* Ba2LaGaSe5 (P-1): ML-r²SCAN+rVV10 bulk modulus of elasticity 35 GPa
* hexagonal Zr4CdC2S (P-6m2): ML-r²SCAN imaginary part of the dielectric constant due to interband transitions at 1 eV 33.1
* monoclinic IrSbS4 (C2/m), at 300 K: ML-r²SCAN+rVV10 heat-capacity-weighted phonon–phonon linewidth in per cent of frequency 0.52
* Ce2VO7 (P21/c): ML-r²SCAN+rVV10 saturation magnetization 0.020 T
* YIr6S8 (R-3): ML-r²SCAN largest phonon band gap 59 1/cm
* tetragonal HfZr2Zn2 (P4/mbm): ML-r²SCAN product of bulk resistivity and mean free path (ρ_0λ) along the optimal axis 8.9 ×10⁻¹⁶ Ω m²
* triclinic La5NiAsPt2O15 (P-1): ML-r²SCAN largest phonon band gap 16 1/cm
* tetragonal Sr9Al2Bi (P4/mmm): ML-r²SCAN universal anisotropy factor A_U 0.45
* monoclinic Rb3BiSe3 (P21/m): ML-r²SCAN and r²SCAN+rVV10 birefringence 0.200
* monoclinic Ca8AlGa2 (C2/m): ML-r²SCAN transverse contraction ratio 0.221
* tetragonal Be2AlNbN4 (I-42m): ML-r²SCAN+rVV10 hydrostatic pressure coefficient of the energy gap -3 meV/GPa
* BaAuSc (Pnma): ML-r²SCAN CIE L* 75.6
* monoclinic Pd4InSb3 (Pm): ML-r²SCAN universal anisotropy factor A_U 0.88
* melt-quenched amorphous Si–Sb–Te (41 at.% Si, 45 at.% Sb and 14 at.% Te): ML-r²SCAN+rVV10 (remark: a learned potential made the glass) average coordination number Z 3.4
* tetragonal Nd2MgFe2 (P4/mbm): ML-r²SCAN imaginary part of the dielectric constant due to interband transitions at 3 eV 11.9
* monoclinic Ga8Ge2O15 (C2/m): ML-r²SCAN magnetization M 0.000 Bohr magnetons per atom